Surrogate-model predictions

cubic CsF(110)/trigonal GeO2(10-11) interface by surrogate r²SCAN+rVV10 => work of separation 0.44 J/m²
trigonal IrGe4(0001)/hexagonal Re(0001) interface by surrogate r²SCAN+rVV10 => work of separation 3.63 J/m²